Values estimated by a neural network for known or invented materials (not calculations):

Ta<sub>15.3</sub>Y<sub>8.6</sub>Sc<sub>6</sub>Hf<sub>3.3</sub>O<sub>66.8</sub> glass
functional: ML-r2SCAN+rVV10
remark: a learned potential made the glass
energy of formation from the elements: -3.46 eV/atom

amorphous In54W21Sn15Si10 oxide
functional: ML-r2SCAN+rVV10
remark: a learned potential made the glass
energy of formation from the elements: -2.03 eV/atom

amorphous Al63Ba16Si15La6 oxide
functional: ML-r2SCAN+rVV10
remark: a learned potential made the glass
energy of formation from the elements: -3.26 eV/atom

Si<sub>33.2</sub>Mg<sub>9.4</sub>O<sub>20.7</sub>N<sub>36.7</sub> glass
functional: ML-r2SCAN+rVV10
remark: a learned potential made the glass
energy of formation from the elements: -1.73 eV/atom

Y<sub>33.3</sub>B<sub>14.3</sub>O<sub>14.7</sub>N<sub>37.8</sub> glass
functional: ML-r2SCAN+rVV10
remark: a learned potential made the glass
energy of formation from the elements: -2.15 eV/atom

SiB<sub>5.5</sub>C<sub>8.167</sub>N<sub>2</sub> glass (mass density 2.937 g cm⁻³)
functional: ML-r2SCAN+rVV10
remark: a learned potential made the glass
energy of formation from the elements: 0.18 eV/atom

gallium-germanium-selenium glass (36 at.% Ga, 23 at.% Ge and 41 at.% Se)
functional: ML-r2SCAN+rVV10
remark: a learned potential made the glass
energy of formation from the elements: -0.34 eV/atom

tantalum-antimony glass (52 at.% Ta and 48 at.% Sb)
functional: ML-r2SCAN+rVV10
remark: a learned potential made the glass
energy of formation from the elements: 0.06 eV/atom

germanium-tellurium-selenium glass (12 at.% Ge, 3 at.% Te and 85 at.% Se)
functional: ML-r2SCAN+rVV10
remark: a learned potential made the glass
energy of formation from the elements: -0.01 eV/atom

IGZO glass (Ga:Zn:In = 72:20:8)
functional: ML-r2SCAN+rVV10
remark: a learned potential made the glass
energy of formation from the elements: -1.91 eV/atom

In<sub>22.1</sub>Ga<sub>8.3</sub>Zn<sub>5.1</sub>P<sub>3.9</sub>O<sub>60.6</sub> glass
functional: ML-r2SCAN+rVV10
remark: a learned potential made the glass
energy of formation from the elements: -1.92 eV/atom

amorphous La61Zr29W10 oxide
functional: ML-r2SCAN+rVV10
remark: a learned potential made the glass
energy of formation from the elements: -3.57 eV/atom

amorphous Sn51In39Fe10 oxide
functional: ML-r2SCAN+rVV10
remark: a learned potential made the glass
energy of formation from the elements: -1.79 eV/atom

non-crystalline copper-scandium-nickel-aluminum (49 at.% Cu, 20 at.% Sc, 20 at.% Ni and 11 at.% Al)
functional: ML-r2SCAN meta-GGA
remark: a learned potential made the glass
energy of formation from the elements: -0.23 eV/atom

amorphous Ge58Se37Pb5
functional: ML-r2SCAN+rVV10
remark: a learned potential made the glass
energy of formation from the elements: -0.05 eV/atom

Hf<sub>21.8</sub>Ti<sub>7.5</sub>Y<sub>4.8</sub>O<sub>65.9</sub> glass
functional: ML-r2SCAN+rVV10
remark: a learned potential made the glass
energy of formation from the elements: -3.68 eV/atom